# Neural-network predictions (not simulated directly)

ML-r2SCAN+rVV10 run on La3CoAs2 in I4/mmm finished: L* (CIELAB colour) = 67.8
ML-r2SCAN+rVV10 run on La2SbTe3 in P4/nmm finished: L* (CIELAB colour) = 60.4
ML-r²SCAN run on Ni3Pt4Sb4 in Immm finished: L* (CIELAB colour) = 78.4
ML-r²SCAN run on Mg5ScIr6 in Cmmm finished: L* (CIELAB colour) = 76.3